Rough figures, taken from calculations and perturbed at random

formula, symmetry, case, functional, remark, result
monoclinic hafnium(IV) oxide, #14, S–Ti complex (S(O)–Ti(Hf)), approximate HSE06, -, complex binding energy (positive means attraction) for S(O)^+4 + Ti(Hf)^0 → (S(O)–Ti(Hf))^+4 2.11 eV
wurtzite gallium mononitride, -, P–vacancy complex (P(N)–V(N)), approximate HSE06, -, complex binding energy (positive means attraction) for neutral pair from neutral constituents 0.87 eV
zincblende gallium monoarsenide, -, B–vacancy complex (B(Ga)–V(Ga)), approximate HSE06, B_Ga–v_Ga can rearrange into a lower defect; v_Ga can rearrange into a lower defect, complex binding energy (positive means attraction) for B(Ga)^0 + V(Ga)^-2 → (B(Ga)–V(Ga))^-2 0.56 eV
indium gallium zinc oxide (InGaZnO4), #10, "Sn–O complex (Sn(In)–O(i)), ordered alloy", approximate HSE06, Sn_In–O_i(-1) is lower with its parts further apart, complex binding energy (positive means attraction) for Sn(In)^+1 + O(i)^-2 → (Sn(In)–O(i))^-1 -0.07 eV
4H-SiC, P63mc, Be on Si's site next to Cl on C's site, approximate HSE06, -, complex binding energy (positive means attraction) for Be(Si)^-2 + Cl(C)^+2 → (Be(Si)–Cl(C))^0 3.68 eV
diamond cubic elemental silicon, -, C–Cr complex (C(Si)–Cr(i)), approximate HSE06, -, complex binding energy (positive means attraction) for C(Si)^0 + Cr(i)^0 → (C(Si)–Cr(i))^0 0.1 eV
alpha-Al2O3, R-3c, C on O's site next to interstitial Cu, approximate HSE06, C_O–Cu_i(+5) can rearrange into a lower defect; C_O–Cu_i(+5) may not be converged; the host may rearrange around C_O–Cu_i(+5); a level of C_O–Cu_i may be missing, complex binding energy (positive means attraction) for C(O)^+3 + Cu(i)^+2 → (C(O)–Cu(i))^+5 -0.78 eV
β-Ga2O3, C2/m, Zr on Ga's site next to a vacancy of O, approximate HSE06, -, complex binding energy (positive means attraction) for Zr(Ga)^+1 + V(O)^0 → (Zr(Ga)–V(O))^+1 -1.09 eV
wurtzite AlN, P63mc, Ge on Al's site next to Zr on Al's site, approximate HSE06, -, complex binding energy (positive means attraction) for Fermi energy at mid-gap -0.42 eV
monoclinic zirconium(IV) oxide, #14, Ge–N complex (Ge(Zr)–N(O)), approximate HSE06, -, complex binding energy (positive means attraction) for Ge(Zr)^0 + N(O)^+4 → (Ge(Zr)–N(O))^+4 1.3 eV
zincblende boron nitride, -, Mg–vacancy complex (Mg(B)–V(N)), approximate HSE06, v_N can rearrange into a lower defect, complex binding energy (positive means attraction) for Mg(B)^-1 + V(N)^+2 → (Mg(B)–V(N))^+1 3.8 eV
zincblende gallium monophosphide, -, O–H complex (O(P)–H(i)), approximate HSE06, -, complex binding energy (positive means attraction) for Fermi energy at the conduction band edge 0.35 eV
periclase (magnesium monoxide), -, Li–vacancy complex (Li(Mg)–V(Mg)), approximate HSE06, -, complex binding energy (positive means attraction) for Li(Mg)^-1 + V(Mg)^-2 → (Li(Mg)–V(Mg))^-3 -0.32 eV
hafnium(IV) silicate (HfSiO4), #141, P–vacancy complex (P(Si)–V(O)), approximate HSE06, -, complex binding energy (positive means attraction) for P(Si)^+1 + V(O)^0 → (P(Si)–V(O))^+1 1.01 eV
diamond-cubic Ge, Fd-3m, S on Ge's site next to a vacancy of Ge, approximate HSE06, -, complex binding energy (positive means attraction) for neutral pair from neutral constituents 2.46 eV
rutile tin(IV) oxide, -, Nb–vacancy complex (Nb(Sn)–V(Sn)), approximate HSE06, the host may rearrange around Nb_Sn–v_Sn(0); Nb_Sn–v_Sn can rearrange into a lower defect; the host may rearrange around v_Sn(-1); v_Sn can rearrange into a lower defect, complex binding energy (positive means attraction) for Nb(Sn)^+1 + V(Sn)^-1 → (Nb(Sn)–V(Sn))^0 1.92 eV
ordered Hf0.5Zr0.5O2, #7, "vacancy–H complex (V(Hf)–H(i)), ordered alloy", approximate HSE06, the host may rearrange around v_Hf–H_i(+2); a lower state of v_Hf–H_i(+2) may be missing; v_Hf(0) can rearrange into a lower defect; the host may rearrange around v_Hf(0); v_Hf can rearrange into a lower defect, complex binding energy (positive means attraction) for V(Hf)^0 + H(i)^+1 + h⁺ → (V(Hf)–H(i))^+2 1.51 eV
cubic Y2O3, Ia-3, F on O's site next to interstitial H, approximate HSE06, -, complex binding energy (positive means attraction) for F(O)^-1 + H(i)^-1 → (F(O)–H(i))^-2 -0.1 eV
A-type lanthanum sesquioxide, -, O–O complex (O(i)–O(i)), approximate HSE06, -, complex binding energy (positive means attraction) for Fermi energy at mid-gap 0.31 eV